Machine-learning estimates, not calculations

Interstitially diffusing Cu, q = +2 in SiC [P63mc] (4H) was studied in ML-estimated r2SCAN, where its energy barrier for diffusion (excluding formation) equals 1.76 eV. Within surrogate r2SCAN, migration of interstitial Mo in TiO2 [I41/amd] (anatase, charge +3) is found to have a migration barrier of 1.48 eV. Ru on the Si site paired with a Si vacancy in NiSi2 (fluorite-type) was studied in ML-r2SCAN, where its migration energy equals 1.98 eV. Ga atom at an interstitial site carrying total charge +3 in CaF2 [Fm-3m] (fluorite-type) was studied in ML-predicted r2SCAN, where its migration barrier equals 1.96 eV. Vanadium diffusing interstitially in zinc-blende ZnS [No. 216] (q = +2) was studied in ML-predicted HSE06, where its migration barrier equals 1.35 eV. Within estimated r2SCAN, the -2 state of the S interstitial in GeO2 (rutile) is found to have a migration energy of 0.62 eV. Within ML-predicted r2SCAN, diffusing In interstitials in the +3 charge state in HfO2 [P21/c] (monoclinic) is found to have a hopping barrier for long-range diffusion of 2.36 eV.